crystal & space group & system & theory & remark & result \\
\hline
ZrWOs & Imma & (010) surface & ML-r²SCAN & - & work function φ 4.12 eV \\
Ag₂MnSe₂ & Immm & - & ML-r2SCAN and r2SCAN+rVV10 & - & high-frequency dielectric constant ε∞ 10.1 \\
Bi(HSeO3)(SeO3) & Cc & Cr on Bi's site, in the growth that favours it most & ML-r2SCAN+rVV10 with HSE06 band edges & further charges may be stable & ΔHf (EF = E_VBM + Eg/2) 1.62 eV \\
InN/Ga₀.₆₈₇₅Al₀.₃₁₂₅N interface, (0001) orientation, at the in-plane lattice constant of ZnO & - & - & ML-HSE06 with spin–orbit coupling & this method failed a lab check & barrier height for electrons going from InN to Al₀.₃₁₂₅Ga₀.₆₈₇₅N 1.57 eV \\
Ta₂Zn₂Co₂SiGe₂ & P2₁ & - & ML-r²SCAN & - & predicted bandgap 0.00 eV \\
Ru(0001) deposited on SrMoO₄(112) & - & - & ML-r2SCAN+rVV10 with HSE06 band edges & - & electron barrier height 1.07 eV \\
Ag2CdSiS4 & I-42m & neutral S vacancy, S-rich & ML-r²SCAN & - & formation energy 2.39 eV \\
CaYSc₂In₇Fe₂ & R3m & - & ML-r²SCAN & - & G-modulus 38.1 GPa \\
Cu₂CdSnS₄ (CCdTS) & I4̄2m & vanadium-on-cadmium substitution & ML-DD-RSH-CAM & further charges may be stable & (1+/0) thermodynamic transition level above the valence band edge 1.01 eV \\
Ag₂Au₈Al & C2/m & - & ML-r²SCAN & - & plasma energy 6.91 eV \\
a-Si₀.₈₄Al₀.₀₈Ti₀.₀₈O₁.₉₆ & - & - & ML-r²SCAN & a learned potential made the glass & predicted energy gap including band tails 3.62 eV \\
Mg₂TaN₃ & Cmc2₁ & evaluated at temperature T = 300 K & ML-r²SCAN & - & isotopically pure κph 35 W/m·K \\
Pt₃Ge(101)/AlF₃(101̄1) interface & - & - & ML-r2SCAN+rVV10 with HSE06 band edges & this method failed a lab check & electron barrier height 4.17 eV \\
Sc₃Ti on top of a-Al₂O₃, interfacial oxygen 4.5 nm⁻² & - & - & ML-r²SCAN & a learned potential made the glass & W_sep (unrelaxed) 3.43 J/m² \\
ordered Cd₀.₅Zn₀.₅S & Cm & (010) surface, from the bulk band edges & ML-r²SCAN & - & ionization potential (IP) 6.20 eV \\
ilmenite-type CaSnO₃(101̄4) covered by Tb₂O₂Te(103), fit 3 & - & - & ML-r2SCAN+rVV10 with HSE06 band edges & 4f levels left out & barrier height for holes going from Tb₂O₂Te to CaSnO₃ 3.27 eV \\
CeVO & I4/mmm & (101) surface & ML-RPBE & - & DFT (RPBE) adsorption energy for N* -2.11 eV \\
InAs/In0.625Al0.375As0.5Sb0.5 on InP(001) & - & - & ML-HSE06 with spin–orbit coupling & this method failed a lab check & barrier height for holes going from InAs to In₀.₆₂₅Al₀.₃₇₅As₀.₅Sb₀.₅ -0.32 eV \\
Th₅SrO₄ & I4/m & - & ML-r²SCAN & - & incompressibility 105 GPa \\
ZnHfN & Ibam & - & ML-r²SCAN & - & predicted bandgap 0.00 eV \\
Pd (palladium) & - & Pt in dilute solid solution & ML-r²SCAN & - & solution energy relative to the elemental solute -0.10 eV \\
a-Si₀.₄₇Mg₀.₃₈Al₀.₁₅O₁.₅₄₅ & - & - & ML-r2SCAN+rVV10 & a learned potential made the glass & energy of formation -3.02 eV/atom \\
In₀.₂₅Ga₀.₇₅As₀.₆₂₅Sb₀.₃₇₅/AlSb₀.₈₇₅As₀.₁₂₅ interface, (001) orientation, at the in-plane lattice constant of GaSb & - & - & ML-HSE06 with spin–orbit coupling & this method failed a lab check & barrier height for holes going from In₀.₂₅Ga₀.₇₅As₀.₆₂₅Sb₀.₃₇₅ to AlAs₀.₁₂₅Sb₀.₈₇₅ 0.32 eV \\
SeNi & P2₁/m & - & ML-r²SCAN & - & G-modulus 32.2 GPa \\